# Neural-network predictions

With ML-r2SCAN+U, we obtain for trigonal K$_3$UNb$_2$O$_9$ (space group P$\bar{3}$m1, #164) a largest atomic moment of 0.89 μB.